HfF4 (hafnium tetrafluoride) (P212121) by ML-r2SCAN+rVV10 -> electron effective mass m* 4 m₀
Na3NbSe4 (Fdd2) by ML-DFT (r2SCAN) -> electron effective mass m* 1.7 m₀
LiCa2TaN4 (I4/mmm) by ML-DFT (r2SCAN) -> electron effective mass m* 0.7 m₀
SrNa2SiS4 (I222) by ML-DFT (r2SCAN) -> electron effective mass m* 0.5 m₀
K4TiTl2Te2O11 (P21/m) by ML-DFT (r2SCAN) -> electron effective mass m* 0.9 m₀
RbBa2AcCl8 (I-4m2) by ML-DFT (r2SCAN) -> electron effective mass m* 1.4 m₀
CaZr2WO8 (I-42m) by ML-r2SCAN+U -> electron effective mass m* 1.9 m₀
CaAl2GeO6 (P21/c) by ML-DFT (r2SCAN) -> electron effective mass m* 0.4 m₀